Approximate values from a learned model for real and hypothetical materials (not first-principles results).

ML-r2SCAN predicts that largely disordered HfY/amorphous HfSiO$_{4}$, with 7 interfacial O atoms per nm² (remark: a learned potential made the glass) has an ideal work of separation with unrelaxed surfaces of 2.69 J/m^2.
ML-r2SCAN predicts that Au$_{3}$Pt/amorphous HfO$_{2}$ (remark: a learned potential made the glass) has an ideal work of separation with unrelaxed surfaces of 0.76 J/m^2.
ML-r2SCAN gives HfPt on amorphous SiO2 (remark: a learned potential made the glass) an ideal work of separation with unrelaxed surfaces of 2.16 J/m^2.
ML-r2SCAN gives largely disordered TiZn/amorphous ZrO$_{2}$, with 7 interfacial O atoms per nm² (remark: a learned potential made the glass) an ideal work of separation with unrelaxed surfaces of 3.74 J/m^2.
ML-r2SCAN gives crystalline Mo3MgN4 on amorphous ZrO2 with 7 O/nm² between them (remark: a learned potential made the glass) an ideal work of separation with unrelaxed surfaces of 3.91 J/m^2.
ML-r2SCAN predicts that Y$_{3}$Sb/amorphous ZrO$_{2}$ (remark: a learned potential made the glass) has an ideal work of separation with unrelaxed surfaces of 3.93 J/m^2.
ML-r2SCAN gives IrMg/amorphous Al$_{2}$O$_{3}$ (remark: a learned potential made the glass) an ideal work of separation with unrelaxed surfaces of 2.08 J/m^2.
ML-r2SCAN gives crystalline Ni3W on amorphous Al2O3 with 4.5 O/nm² between them (remark: a learned potential made the glass) an ideal work of separation with unrelaxed surfaces of 2.23 J/m^2.